Surrogate-model predictions

With ML-r²SCAN, we obtain for nickel diffusing interstitially in 4H-SiC [#186] (singly positive) a migration barrier of 1.73 eV.
Calculations on arsenic diffusing interstitially in α-quartz GeO2 [#152] (net charge +5) with ML-HSE yield a migration barrier of 1.52 eV.
Calculations on nitrogen diffusing interstitially in zincblende InP [#216] (doubly positive) with ML-predicted r²SCAN yield a migration barrier of 1.54 eV.
Calculations on Br migration by the vacancy mechanism in Si [Fd-3m] (diamond-cubic, on Si's site, paired with a vacancy of Si, charge -1) with ML-estimated r²SCAN yield a migration barrier of 1.69 eV.
Calculations on tungsten diffusing interstitially in β-Ga2O3 [#12] (triply positive) with estimated r²SCAN yield a migration barrier of 1.51 eV.
With ML-estimated HSE, we obtain for vacancy-mediated chlorine diffusion on the oxygen sublattice in wurtzite BeO [#186] (singly positive) a migration barrier of 5.11 eV.
Calculations on iron diffusing interstitially in rutile SnO2 [#136] (net charge 0) with estimated r²SCAN yield a migration barrier of 0.33 eV.
With estimated r²SCAN, we obtain for vacancy-mediated zirconium diffusion on the carbon sublattice in diamond-cubic C [#227] (net charge 0) a migration barrier of 9.14 eV.
Calculations on vacancy-mediated sulfur diffusion on the carbon sublattice in rocksalt TiC [#225] with ML-estimated r²SCAN yield a migration barrier of 4.26 eV.
With estimated r²SCAN, we obtain for gallium diffusing interstitially in zincblende ZnTe [#216] (triply positive) a migration barrier of 1 eV.
Calculations on iron diffusing interstitially in β-Si3N4 [#176] (doubly positive) with estimated r²SCAN yield a migration barrier of 0.35 eV.
Calculations on vacancy-mediated strontium diffusion on the aluminum sublattice in θ-Al2O3 [#12] (net charge -4) with estimated r²SCAN yield a migration barrier of 2.97 eV.
Calculations on arsenic diffusing interstitially in tetragonal ZrO2 [#137] (triply positive) with estimated r²SCAN yield a migration barrier of 2.02 eV.
Calculations on vacancy-mediated silver diffusion on the zirconium sublattice in rocksalt ZrN [#225] with ML-r²SCAN yield a migration barrier of 3.35 eV.
Calculations on vacancy-mediated niobium diffusion on the lanthanum sublattice in hexagonal La2O3 [#164] (singly negative) with estimated r²SCAN yield a migration barrier of 2.06 eV.